# Values estimated by a neural network (not first-principles results)

- MoSSe monolayer (S side down) in contact with Ti3C2Cl2: ML-r2SCAN+rVV10 with HSE06 band edges (remark: this method failed a lab check) n-type Schottky barrier 0.3 eV
- monolayer MoS2 on ZrSiSe: ML-r2SCAN+rVV10 with HSE06 band edges (remark: this method failed a lab check) n-type Schottky barrier 0.8 eV
- α-In2Se3 monolayer (octahedral In down) in contact with Cu (100): ML-r2SCAN+rVV10 with HSE06 band edges (remark: this method failed a lab check) n-type Schottky barrier -0.4 eV
- SnSe monolayer in contact with TiN (100): ML-r2SCAN+rVV10 with HSE06 band edges (remark: this method failed a lab check) n-type Schottky barrier 0.1 eV